ML estimates for real and hypothetical materials:

[ML-vdW-DF-cx] HoS2 (Cmc21) (remark: 4f levels left out): predicted band gap = 0.3 eV
[ML-r²SCAN] La12OCl34 (Pm): predicted band gap = 4.2 eV